Estimates for ideal, clean interfaces

ML-predicted r2SCAN+rVV10 run on Re(0001) on LaInO3(010) (orthorhombic perovskite structure) (remark: this method failed a lab check: a work of adhesion's change between two substrates) finished: work of separation W_sep = 2.52 J/m^2
ML-predicted r2SCAN+rVV10 run on Pm-3m ScAl3(110) on Fm-3m Pd(111) finished: work of separation W_sep = 4.34 J/m^2
ML-predicted r2SCAN+rVV10 run on Y3Ge5(011)/LaSF(001) (remark: this method failed a lab check: work of separation) finished: work of separation W_sep = 1.04 J/m^2
ML-predicted r2SCAN+rVV10 run on In(110)/Ir(110) finished: work of separation W_sep = 3.74 J/m^2
ML-predicted r2SCAN+rVV10 run on HoRh(100)/Pd7Se2(001) finished: work of separation W_sep = 3.62 J/m^2
ML-predicted r2SCAN+rVV10 run on Ni3C(01-12)/TiRe(111) finished: work of separation W_sep = 5.05 J/m^2
ML-predicted r2SCAN+rVV10 run on Co(0001) on RuB2(210) (ruthenium diboride structure) (remark: this method has passed no lab check, and failed one on pairs that react) finished: work of separation W_sep = 3.87 J/m^2
ML-predicted r2SCAN+rVV10 run on TiN(001)/O-terminated PdCoO2(0001) (remark: this method has passed no lab check, and failed one on pairs that react) finished: work of separation W_sep = 3.63 J/m^2
ML-predicted r2SCAN+rVV10 run on Nb2GaC(0001)/ZrS2(0001) (remark: this method failed a lab check: work of separation) finished: work of separation W_sep = 2.45 J/m^2
ML-predicted r2SCAN+rVV10 run on Pm-3m ScAl3(100) on P-3m1 SrZn2As2(10-11) (remark: this method failed a lab check: work of separation) finished: work of separation W_sep = 1.24 J/m^2
ML-predicted r2SCAN+rVV10 run on IrO2(101)/HfRu(100) finished: work of separation W_sep = 6.1 J/m^2
ML-predicted r2SCAN+rVV10 run on TiNiSn(100)/Sr3Sn2O7(100) finished: work of separation W_sep = 1.41 J/m^2
ML-predicted r2SCAN+rVV10 run on AuZn(110)/rhombohedral LaAlO3(10-14) (remark: this method failed a lab check: work of separation) finished: work of separation W_sep = 1.37 J/m^2
ML-predicted r2SCAN+rVV10 run on Zr5Te4(100)/PaAs2(001) finished: work of separation W_sep = 0.54 J/m^2
ML-predicted r2SCAN+rVV10 run on Ag2ZnSnS4(001)/Bi2GeO5(100) finished: work of separation W_sep = 0.51 J/m^2
ML-predicted r2SCAN+rVV10 run on Cmcm ScGe(001) on Immm RbO(011) (remark: this method failed a lab check: work of separation) finished: work of separation W_sep = 0.39 J/m^2
ML-predicted r2SCAN+rVV10 run on Pm-3n Mo3Ga(111) on Fm-3m PrH2(111) finished: work of separation W_sep = 2.93 J/m^2
ML-predicted r2SCAN+rVV10 run on tetragonal YSi2(001)/CuAu(001) finished: work of separation W_sep = 3.94 J/m^2
ML-predicted r2SCAN+rVV10 run on Ta2N(11-2-1)/ZrB2(0001) finished: work of separation W_sep = 5.42 J/m^2
ML-predicted r2SCAN+rVV10 run on BaNb7O9(001)/Ca2ZnN2(001) (remark: this method failed a lab check: work of separation) finished: work of separation W_sep = 1.27 J/m^2
ML-predicted r2SCAN+rVV10 run on Sc(0001)/Mo5Si3(101) (remark: this method has passed no lab check, and failed one on pairs that react) finished: work of separation W_sep = 3.99 J/m^2
ML-predicted r2SCAN+rVV10 run on P-1 HfZrO4(001) [baddeleyite (001)] on Pnma LaBO3(101) finished: work of separation W_sep = 1.53 J/m^2
ML-predicted r2SCAN+rVV10 run on TaAs2(20-1)/cubic TaN(100) finished: work of separation W_sep = 2.11 J/m^2
ML-predicted r2SCAN+rVV10 run on TaNi3(001)/ZnSiN2(100) (remark: this method failed a lab check: work of separation) finished: work of separation W_sep = 2.81 J/m^2
ML-predicted r2SCAN+rVV10 run on P21/c Co2Al9(001) on Pmmn Ag3Sn(001) finished: work of separation W_sep = 1.94 J/m^2
ML-predicted r2SCAN+rVV10 run on Os(0001)/YAg(100) finished: work of separation W_sep = 3.93 J/m^2
ML-predicted r2SCAN+rVV10 run on Hf3Si2(100)/Mo(110) finished: work of separation W_sep = 4.18 J/m^2
ML-predicted r2SCAN+rVV10 run on Be(10-10)/NiSi(001) finished: work of separation W_sep = 3.04 J/m^2
ML-predicted r2SCAN+rVV10 run on Ti3O(10-11)/YbHg(110) finished: work of separation W_sep = 2.32 J/m^2
ML-predicted r2SCAN+rVV10 run on P42/nmc HfO2(101) on P63/m Ba4Ta2O9(0001) finished: work of separation W_sep = 0.53 J/m^2
ML-predicted r2SCAN+rVV10 run on R-3m SrCN2(01-12) on Fd-3m MgAl2O4(110) finished: work of separation W_sep = 1.14 J/m^2
ML-predicted r2SCAN+rVV10 run on Pb(111)/PtSi(210) (remark: this method has passed no lab check, and failed one on pairs that react) finished: work of separation W_sep = 1.35 J/m^2